The (010) surface plane of monoclinic TaNb4Se2S2 [C2/m, #12] was studied in ML-r²SCAN, where its electron work function equals 3.67 eV.
Within ML-r2SCAN with HSE06's shift, amorphous Al43Ni35La22 oxynitride with 39% N (remark: a learned potential made the glass; this method failed a lab check) is found to have an estimated Tauc gap of 3.43 eV.
Within ML-r2SCAN+rVV10, monoclinic C6H16Cl4N2Ge [P21/c, #14] is found to have a hole eff. mass of 5.1 m_e.
Within ML-r2SCAN+D4, trigonal Sc2IrC2 [P-3m1, #164] is found to have a K_0 of 171 GPa.
non-crystalline Ge36Se25Te21Sb18 was studied in an ML model of a learned potential, where its mass density ρ_m equals 5.24 g/cm³.
A vanadium atom occupying a niobium lattice site in orthorhombic NbS(PS4) [P212121, #19] (optimal growth conditions for forming the defect) was studied in ML-r2SCAN with HSE06 band edges (remark: further charges may be stable), where its defect formation enthalpy with the Fermi energy at midgap equals 0.39 eV.
Sc2NbN3 [I4/mmm] was studied in ML-r2SCAN, quasi-harmonic to first order, where its α_V/3 at 300 K (r2SCAN) equals 7.5 ppm/°C.
non-crystalline Sr0.65Si0.28Ti0.07O0.72N0.42 was studied in ML-HSE06 (remark: a learned potential made the glass), where its estimated gap with tail states equals 2.98 eV.
Within ML-HSE06, tetragonal Nb2O5 (niobium pentoxide) [I41/amd, #141] is found to have an estimated electronic band gap of 3.09 eV.
rhombohedral Tm2S3 (thulium(III) sulfide) [R-3c, #167] was studied in ML-r2SCAN and r2SCAN+rVV10, where its total (electronic + ionic) dielectric constant equals 14.1.
Within ML-RPBE, the (100) surface plane of orthorhombic PuTcB4 [Pbam, #55] is found to have a ΔE_N (RPBE) of -1.35 eV.
monoclinic Cs2CeBr4Cl2 [C2/m, #12] was studied in ML-r2SCAN+rVV10, where its estimated electronic band gap equals 1.44 eV.
rhombohedral Li3MgMnN3 [R-3, #148] was studied in ML-r2SCAN+rVV10, where its estimated electronic band gap equals 1.75 eV.
Pt3Re on amorphous ZrO2 was studied in ML-r²SCAN (remark: a learned potential made the glass; this method failed a lab check), where its EWF equals 4.83 eV.
Mg on Al's site in GaAlO2 [Ima2] was studied in ML-HSE06 (remark: further charges may be stable), where its (0/-) defect level above the top of the valence band equals 0.27 eV.
Within ML-r2SCAN+rVV10 with HSE06 band edges, cubic HoMg(100)/cubic SrO(100) (remark: this method failed a lab check; 4f levels left out) is found to have an n-SBH of 0.22 eV.